Output of a DFT surrogate for possibly hypothetical materials (not first-principles results)

We ran ML-r2SCAN on a neutral vacant boron site (Va_{B}) in iridium monoboride (Cmcm, no. 63) (boron chemical potential at its upper limit) and found that its energy of formation is 0.65 eV.

We ran ML-r2SCAN on a neutral vacant gold site (Va_{Au}) in BaAu4Bi (F-43m, no. 216) (gold chemical potential at its upper limit) and found that its energy of formation is 0.25 eV.